{"compound": "ScCuZn4", "space_group": "#51", "method": "ML-r²SCAN", "shear elastic modulus [GPa]": 45.8}
{"compound": "β-(AlxGa1−x)2O3 (x = 0.375)/β-Al0.75In0.5Ga0.75O3 heterojunction on β-Al1.5In0.25Ga0.25O3(−201)", "method": "an ML model of a dielectric-dependent hybrid+SOC", "remark": "this method failed a lab check", "barrier height for holes going from β-Al0.75Ga1.25O3 to β-Al0.75In0.5Ga0.75O3 [eV]": -0.49}
{"compound": "Rh2ZrGe", "space_group": "#131", "method": "ML-r²SCAN", "bulk elastic modulus [GPa]": 196}
{"compound": "Pd2As on an AlGaN2 (0001) substrate", "method": "ML-r²SCAN with HSE06 band edges", "remark": "this method failed a lab check", "Schottky barrier to the conduction band [eV]": 1.77}
{"compound": "non-crystalline aluminum titanium silicon oxide (Al0.73Ti0.18Si0.09O1.635)", "method": "ML-r²SCAN with HSE06's shift", "remark": "a learned potential made the glass; this method failed a lab check", "predicted E_g (Tauc) [eV]": 4.38}
{"compound": "CeIr3B", "space_group": "Cm", "system": "(10-1) surface", "method": "ML-r²SCAN", "work function [eV]": 3.93}
{"compound": "Mg6SbP3", "space_group": "#146", "method": "ML-r²SCAN and r²SCAN+rVV10", "static dielectric constant ε_0": 13.2}
{"compound": "Be2AlAsTe2", "space_group": "P63mc", "system": "(10-10) surface", "method": "ML-r²SCAN", "E_vac − E_VBM [eV]": 5.41}